Estimated by a model fitted to DFT

crystal & symmetry & case & theory & remark & result \\
\hline
zircon (ZrSiO4) & - & pair made of an O vacancy and a substitutional Hf impurity at the Si site & estimated HSE06 hybrid DFT & - & binding energy (positive if they attract) (between neutral defects) 0.24 eV \\
monoclinic ZrO2 & P21/c, monoclinic & pair made of N at an interstitial site and a substitutional La impurity at the Zr site & ML-predicted HSE06 hybrid DFT & shallow levels aren't counted & transition level below conduction band (+1/0) 3.1 eV \\